Machine-learning estimates, not calculations

| Formula | System | Functional | Remark | Result |
|---|---|---|---|---|
| bixbyite In2O3 | substitutional Al on the In site as a nearest neighbour of Cu substituting for In | ML-estimated HSE06 | shallow levels aren't counted | thermodynamic charge transition level (0/-1) from the valence band 1.36 eV |
| 3C-SiC | Br_C substitution paired with N in place of one Si atom | ML-estimated HSE06 | shallow levels aren't counted | +2/+1 ionization level above the VBM 1.38 eV |
| α-Al2O3 | Sr on Al's site next to a vacancy of Al | estimated HSE06 | shallow levels aren't counted | transition level above valence band (-2/-3) 2.63 eV |
| cuprite (Cu2O) | Ge substituting for Cu with one Cd atom in place of a host Cu atom as its nearest neighbour | ML-HSE06 | shallow levels aren't counted | +2/+1 level, VBM-referenced 0.98 eV |